Properties predicted by machine learning for real and hypothetical materials

Calculations on rhombohedral SrCu2Ga (space group R-3m) with ML-r2SCAN yield an estimated electronic band gap of 0.00 eV.

With ML-r²SCAN+rVV10, we obtain for non-crystalline ZrO2-BaO (molar ratio 71:29) (remark: a learned potential made the glass) an energy of formation of -3.58 eV atom⁻¹.